Estimates, from a fitted model

# ML-estimated band-gap energy [electronvolts]
Al0.92In0.08As 2.23
CsIn3Se5 2.16
KTe6As4Br 1.02
K1.8Tl0.2CdCuS4 [Fddd, No. 70] 1.93
GeBi4O7 2.86
Ga0.97Al0.03As 1.46
Dy1.7Er0.3S3 2.33
Cs3Ta2Se11 1.63
K3Li3In2F12 7.52
RbInI3 2.09
Mg0.9Cd0.1Te 3.12
Gd2Mo3Se12 1.10
Sr2CaW0.24Mo0.76O6 [P21/c] 2.79
Cu2ZnSn0.13Ge0.87S4 2.03
NaSc(SO4)2 6.02
Si0.88Sn0.12 0.87
Sr2As2Se5 1.53
Nb2LiPS10 1.70
K3GaIn2O6 3.67
FeBiSeO 0.62
RbLa2Te5Ag3 1.37
Ca3YNb3O12 4.28
Mg0.8Ca0.2Mn4Cu3O12 [Im-3, No. 204] 0.93
HIn0.92Tc0.08O2 2.90